Surrogate-model predictions

Crystal, Symmetry, System, Functional, Remark, Result
tetragonal ZrO2, -, "W on interstitial sites, q = +1", ML-r2SCAN, -, activation energy for migration 2.02 eV
β-Si3N4, -, single Lu atom replacing Si in the first coordination shell of a single S atom replacing N, ML-HSE06, -, fixed-charge binding energy (q = -2) -0.1 eV
wurtzite AlN, -, C_N-In_Al pair, surrogate HSE06, -, binding energy in the neutral charge state 0.36 eV
silicon, -, nearest-neighbor pair of an iron atom at an interstitial site and silver substituting for silicon, ML-HSE06, -, binding energy (positive if they attract) (between neutral defects) 1.07 eV
wurtzite ZnO, -, +3 state of In_i, ML-predicted r2SCAN, -, rate-limiting migration barrier 1.08 eV
monoclinic HfO2, -, complex of a Zr_Hf substitution and a Cr atom at an interstitial site, ML-HSE06, shallow levels aren't counted, +1/0 charge-state transition energy above the VBM 3.73 eV
zircon-type HfSiO4, -, Fe on Hf's site next to Sn on Hf's site, ML-HSE06, -, energy released by the reaction Fe_Hf(-2) + Sn_Hf(-2) → Fe_Hf–Sn_Hf(-4) -0.94 eV
rutile SnO2, -, complex of aluminum replacing a tin atom and strontium replacing a tin atom, ML-HSE06, shallow levels aren't counted, transition level above valence band (-1/-2) 1.55 eV
C, Fd-3m, "Sn on C's site next to interstitial vanadium (V, which isn't a vacancy)", surrogate HSE06 hybrid DFT, -, binding energy Eb for Sn_C⁰ + vanadium_i²⁺ → (Sn_C–vanadium_i)²⁺ (positive = bound) 0.66 eV
wurtzite GaN, P63mc, interstitial H beside Lu replacing a Ga atom, surrogate HSE06, shallow levels aren't counted, thermodynamic +1/-1 level above the valence band 2.8 eV
zinc-blende InP, -, Ga atom occupying a P site next to S substituting for P, estimated HSE06, -, pair binding energy at total charge +2 -0.09 eV
SiC, P63mc, "P_int with charge +1, 4H", ML-predicted r2SCAN, -, diffusion barrier 1.73 eV
CuAu-I ordered InGaAs2, P-4m2, "Ta on In's site next to interstitial C, an ordered alloy", surrogate HSE06, -, binding energy of the complex formed via Ta_In(0) + C_i(0) → Ta_In–C_i(0) 0.76 eV
diamond-cubic Ge, -, single N interstitial as a nearest neighbour of Al substituting for Ge, ML-estimated HSE06, -, charge-neutral pair binding energy 1.32 eV
h-BN, P63/mmc, C at a site normally held by N paired with a single Li atom replacing B at nearest-neighbour distance, surrogate HSE06, shallow levels aren't counted, energy of the -2/-3 transition above the valence band top 4.87 eV
bulk 2H-WS2, -, Ga atom occupying a S site beside Cl in place of one S atom, estimated HSE06, -, "complex binding energy, Cl_S(+1) + Ga_S(0) → Cl_S–Ga_S(+1) 0.33 eV"
θ-Al2O3, -, Al-site Fe with an adjacent Al vacancy with charge -2, ML-r2SCAN, -, migration barrier 2.81 eV
Y2O3, Ia-3, "mobile interstitial Ar carrying total charge 0, bixbyite", ML-predicted r2SCAN, -, long-range migration barrier 1.71 eV
bulk 2H-MoS2, -, arsenic on the molybdenum site next to carbon in place of one sulfur atom, estimated HSE06, shallow levels aren't counted, -1/-2 level relative to the VBM 1.42 eV
ZnSe, F-43m, "Ta_int^+2, zinc-blende", ML-estimated r2SCAN, -, rate-limiting migration barrier 1.25 eV
bixbyite In2O3, -, "C at an O site next to an extra, interstitial Cu atom", surrogate HSE06, shallow levels aren't counted, transition level above valence band (+1/0) 2.45 eV
"SiGe, ordered as zinc blende (the real alloy is random)", -, one Ga atom in place of a host Ge atom and substitutional In on the Si site on neighbouring sites, surrogate HSE06, shallow levels aren't counted, thermodynamic 0/-1 level above the valence band 0.14 eV
α-quartz SiO2, -, hafnium at a silicon site beside arsenic at a silicon site, ML-estimated HSE06, -, binding energy (positive if they attract) (As_Si(+1) + Hf_Si(0) → As_Si–Hf_Si(+1)) 0.26 eV
zinc-blende GaP, -, "O interstitial, q = -2", ML-HSE06, -, diffusion barrier 1.76 eV